Estimated by a model fitted to DFT

With estimated HSE06, we obtain for a zinc–oxygen defect pair (Zn_Ga–O_i) in gallium arsenide (GaAs) a binding energy (positive if they attract) (Zn_Ga(-1) + O_i(0) → Zn_Ga–O_i(-1)) of 0.03 eV.
Calculations on a bismuth-vacancy complex (Bi_C–V_C) in cubic diamond (C) with estimated HSE06 yield a binding energy (positive if they attract) (Fermi level at mid-gap) of 10.27 eV.
With ML-predicted HSE06, we obtain for a titanium–sodium defect pair (Ti_Hf–Na_i) in hafnium zirconium oxide (HfZrO4) [Pc] (an ordered alloy) (remark: shallow levels aren't counted) a transition level above valence band (+2/+1) of 0.48 eV.
Calculations on an aluminum–aluminum defect pair (Al_Si–Al_Si) in 3C-CSi [F-43m] with ML-predicted HSE06 (remark: shallow levels aren't counted) yield a transition level below conduction band (-1/-2) of 1.35 eV.
Calculations on a tantalum–zinc defect pair (Ta_Al–Zn_Al) in aluminum nitride (AlN) with ML-HSE06 (remark: shallow levels aren't counted) yield a transition level above valence band (0/-1) of 4.92 eV.
Calculations on interstitial K next to interstitial N in wurtzite ZnO [P63mc] with surrogate HSE06 (remark: shallow levels aren't counted) yield a transition level above valence band (+1/0) of 1.14 eV.
Calculations on a germanium–fluorine defect pair (Ge_Zn–F_i) in indium gallium zinc oxide (InGaZnO4) [P2/m] (an ordered alloy) with estimated HSE06 yield a binding energy (positive if they attract) (Ge_Zn(+2) + F_i(0) → Ge_Zn–F_i(+2)) of -0.02 eV.
Calculations on a potassium–silicon defect pair (K_Si–Si_N) in beta-N4Si3 with ML-HSE06 (remark: shallow levels aren't counted) yield a transition level below conduction band (+2/+1) of 4.58 eV.
Calculations on an aluminum–arsenic defect pair (Al_Hf–As_Hf) in hafnium oxide (HfO2) [Pca2_1] with ML-estimated HSE06 yield a binding energy (positive if they attract) (between neutral defects) of 3.18 eV.
Calculations on an indium–manganese defect pair (In_Si–Mn_i) in Si with ML-estimated HSE06 yield a binding energy (positive if they attract) (In_Si(-1) + Mn_i(+2) → In_Si–Mn_i(+1)) of 1.15 eV.
With ML-predicted HSE06, we obtain for a magnesium–tungsten defect pair (Mg_La–W_Al) in rhombohedral AlLaO3 a binding energy (positive if they attract) (Mg_La(-1) + W_Al(+3) → Mg_La–W_Al(+2)) of 0.81 eV.
Calculations on a fluorine–gallium defect pair (F_O–Ga_Be) in wurtzite BeO [P6_3mc] with ML-HSE06 yield a binding energy (positive if they attract) (Fermi level at the conduction band's bottom) of -0.09 eV.
With ML-HSE06, we obtain for a manganese–nitrogen defect pair (Mn_Al–N_As) in aluminum arsenide (AlAs) a binding energy (positive if they attract) (Mn_Al(+1) + N_As(0) → Mn_Al–N_As(+1)) of 0.24 eV.
With ML-HSE06, we obtain for migration of the arsenic interstitial in tungsten selenide (WSe2) [P6_3/mmc] (bulk 2H, q=+1) a migration barrier of 1.04 eV.
With surrogate HSE06, we obtain for a bromine–zirconium defect pair (Br_N–Zr_Ga) in gallium nitride (GaN) a binding energy (positive if they attract) (Br_N(0) + Zr_Ga(+1) → Br_N–Zr_Ga(+1)) of 0.24 eV.
With estimated HSE06, we obtain for a carbon–zinc defect pair (C_O–Zn_Si) in α-quartz O2Si (remark: shallow levels aren't counted) a transition level above valence band (0/-1) of 4.32 eV.